{"formula": "Ag5 Au3 Ca2", "sg": "Fmm2", "xc": "ML-DFT-r2SCAN", "ρλ figure of merit along the worst transport axis [×10⁻¹⁶ Ω m²]": 21.1}
{"formula": "Cu5 Ge2 Sm5", "sg": "Cm", "xc": "ML-DFT-r2SCAN", "ρλ figure of merit along the worst transport axis [×10⁻¹⁶ Ω m²]": 43.8}
{"formula": "Er3 Sn3 Zn2", "sg": "Cmcm", "xc": "ML-DFT-r2SCAN", "ρλ figure of merit along the worst transport axis [×10⁻¹⁶ Ω m²]": 35.5}
{"formula": "Pt3Cu2Ca", "sg": "P-3m1", "xc": "ML-DFT-r2SCAN", "ρλ figure of merit along the worst transport axis [×10⁻¹⁶ Ω m²]": 23.3}